PtLi₂O₂ (space group P-31m) by ML-r2SCAN shifted to the HSE06 gap -> direct absorption at 589 nm 0.0 per μm
Na₂HgO₂ (001) [I4/mmm] with a NaBr (100) [Fm-3m] overlayer by ML-r2SCAN+rVV10 -> interface dipole 1.05 eV